# Learned estimates of DFT results for materials that may not exist

BaCuScTe2Se (Cmcm), La on Ba's site, in the growth that favours it most
functional: ML-r2SCAN+rVV10 with HSE06 band edges
remark: further charges may be stable
formation energy ΔEf with the Fermi level at the center of the bandgap: 0.39 eV

rhombohedral CsScTe2 (R-3m), N(Te) center
functional: an ML model of the study of a defect (r2SCAN+rVV10, against HSE06's band edges, with one trapped carrier's self-interaction removed)
remark: further charges may be stable
defect formation energy for a midgap Fermi level, minimized over the allowed atomic chemical potentials: 1.53 eV

tetragonal NaTaN2 (I-42d), at 300 K
functional: ML-DFT-r2SCAN
monoisotopic lattice thermal conductivity: 9.7 W/(m K)

Al13Zn4GaNi3 (Imm2)
functional: ML-DFT-r2SCAN
formation enthalpy: -0.20 eV/atom

orthorhombic TaHfSi (Pnma)
functional: ML-DFT-r2SCAN
bulk resistivity at room temperature: 34.7 μΩ cm

amorphous Zr0.9Ta0.1O1.76N0.2 on 4H-SiC
functional: ML-r2SCAN with hybrid band edges
remark: a learned potential made the glass; this method failed a lab check
conduction band offset (barrier for electrons): 0.04 eV

tetragonal BaBiS2 (P4/mmm)
functional: ML-DFT-r2SCAN
estimated electronic band gap: 0.00 eV

1L Sb2Te3/Nb(110) interface
functional: ML-r2SCAN+rVV10
energy per unit area to separate the interface into unrelaxed slabs: 3.68 J/m^2

Fe/GaSb(100)
functional: ML-r2SCAN with HSE06 band edges
remark: this method failed a lab check
n-type SBH: 0.41 eV

monoclinic ZnP2 (P2_1/c), Ge(P) center
functional: ML-DFT-HSE06
remark: further charges may be stable
acceptor ionization energy (−1/0): 0.87 eV

In0.5625Al0.4375As0.25P0.75/In0.4375Al0.0625Ga0.5As heterostructure, coherently strained to (001)-oriented InP
functional: ML-HSE06+SOC
remark: this method failed a lab check
hole barrier from In0.5625Al0.4375As0.25P0.75 into In0.4375Al0.0625Ga0.5As: -0.43 eV

β-Ga0.75Al1.25O3/β-In0.25Al0.75GaO3 heterostructure, coherently strained to (010)-oriented β-Al2O3
functional: an ML model of a dielectric-dependent hybrid+SOC
remark: this method failed a lab check
electron barrier from β-Al1.25Ga0.75O3 into β-Al0.75In0.25GaO3: -0.94 eV